We used a machine-learned model to estimate what the named method would give for every value below; these are not calculations or measurements. Some random noise has been added.

The defect binding energy (pair and separate parts all uncharged, positive means bound) that ML-predicted HSE06 assigns to one tungsten atom in place of a host Mo atom as a nearest neighbour of a single lithium adatom in monolayer MoS₂ is about 1.70 eV.
For the As–Co complex (As_O–Co_Zr) in baddeleyite (ZrO₂), the ML-predicted HSE06 association energy (neutral defects, isolated defects minus complex) is about 2.7 eV.
The entry for the Au–F complex (Au_i–F_O) in monoclinic ZrHfO4 (Pc, no. 7, ordered mixed crystal) records the ML-predicted HSE06 pairing energy (positive means attraction) for neutral pair from neutral constituents as about 2.25 eV.
In the ML-predicted HSE06 description of substitutional Ba on the Mo site neighboring interstitial vanadium in molybdenite (MoS2) (No. 194), the binding energy (positive = bound) for neutral defects is 2.25 eV.
Entry for a F monovacancy next to a Sn substitutional on Ca in fluorite calcium difluoride: ML-predicted HSE06 pair binding energy for neutral defects (positive means attraction) = 0.9 eV.
